Rough figures, taken from calculations and perturbed at random

approximate HSE06 run on α-quartz SiO2, Si monovacancy immediately neighbouring the Ge_Si substitutional defect (remark: a lower state of Ge_Si–v_Si(+1) may be missing; Ge_Si–v_Si can rearrange into a lower defect) finished: position of the +1/0 level above the VBM = 1.33 eV
approximate HSE06 run on β-Si3N4, first-neighbour pair formed by C on the Si sublattice and C substituting for Si finished: E(+1/0) − E_VBM = 0.95 eV
approximate HSE06 run on wurtzite AlN, Be substituting for Al finished: (0/-1) level measured from the valence band maximum = 0.94 eV
approximate HSE06 run on monoclinic HfO2, nearest-neighbour configuration of substitutional Nb on the Hf site and substitutional Y on the Hf site finished: position of the -1/-2 level above the VBM = 5.17 eV
approximate HSE06 run on MgO in Fm-3m, nearest-neighbour configuration of Na at a site normally held by Mg and B substituting for Mg finished: (-1/-2) level measured from the valence band maximum = 6.36 eV
approximate HSE06 run on 4H-SiC, magnesium replacing a silicon atom beside magnesium substituting for silicon (remark: Mg_Si–Mg_Si can rearrange into a lower defect) finished: transition level above valence band (0/-1) = 0.17 eV
approximate HSE06 run on diamond cubic Si in Fd-3m, Au on Si's site next to interstitial Fe (remark: at or just beyond a band edge in HSE06) finished: thermodynamic charge transition level (+2/+1) from the valence band = -0.15 eV
approximate HSE06 run on hexagonal La2O3, 1NN complex of substitutional Zr on the La site with substitutional Y on the La site finished: transition level above valence band (+1/-1) = 4.56 eV